Estimates, from a fitted model

Each compound, then its ML-estimated shear modulus [GPa]
Ba2Pt3O8: 36
Ir3Pd5: 100
LuSnB4: 110
TmMgCd2: 31
LaCuPt4: 73
Nb0.25Al0.75N0.99: 180
NbPd2: 80
Hg3Pd7: 40